Estimates for ideal, clean interfaces

FePt(001) (P4/mmm)/HoRh(111) (Pm-3m) interface by ML-predicted r2SCAN+rVV10 -> work of separation W_sep 4 J m⁻²
ZrTe5(010) (Cmcm)/Ti3SiC2(0001) (P6_3/mmc) interface by ML-predicted r2SCAN+rVV10 -> work of separation W_sep 2.51 J m⁻²
TaC(100) (Fm-3m)/Nb(110) (Im-3m) interface by ML-predicted r2SCAN+rVV10 -> work of separation W_sep 3.82 J m⁻²
Co(0001) in contact with LaGaO3(120) by ML-predicted r2SCAN+rVV10 (remark: this method failed a lab check: a work of adhesion's change between two substrates) -> work of separation W_sep 1.4 J m⁻²
P-3m1 NiTe2(0001) on I4/mmm VNi3(101) by ML-predicted r2SCAN+rVV10 -> work of separation W_sep 2.76 J m⁻²
SnWO4(010) (Pnna)/GeO2(10-10) (P3_121) interface by ML-predicted r2SCAN+rVV10 -> work of separation W_sep 1.54 J m⁻²
CoSn2(101) (I4/mcm)/LiPd(10-10) (P-6m2) interface by ML-predicted r2SCAN+rVV10 -> work of separation W_sep 2.44 J m⁻²
Pnma YScO3(100) on I-42m Cu2ZnGeS4(001) by ML-predicted r2SCAN+rVV10 -> work of separation W_sep 0.73 J m⁻²